compound  space group  system  method  four-phonon share of heat-carrying phonon scattering in per cent
iodine monofluoride  P2_1/m  T = 300 K  ML-r²SCAN+rVV10  18.8
Al3Cr2Cu4B3S8O8  R-3  T = 300 K  ML-r²SCAN+U  12.1
SrCa5Se6  C2/m  at 300 K  ML-r²SCAN+rVV10  9.5
barium molybdate  P-1  T = 300 K  ML-r²SCAN  21.6